Machine-learning estimates, not calculations

When Se on O's site next to interstitial K in theta-Al2O3 (C2/m) is calculated with ML-predicted HSE06, the binding energy associated with Se_O(0) + K_i(+1) → Se_O–K_i(+1) is 0.18 eV.

When Al replacing a Ge atom next to a Cu atom occupying a Ge site in diamond-cubic Ge is calculated with surrogate HSE06, the binding energy (positive if they attract) (between neutral defects) is 0.36 eV.

When W interstitial [+4] in Ga2O3 (β-phase) is calculated with ML-predicted r2SCAN, the migration barrier is 1.37 eV.

When the +2 state of the Pt interstitial in ZrO2 (tetragonal) is calculated with surrogate r2SCAN, the rate-limiting migration barrier is 2.3 eV.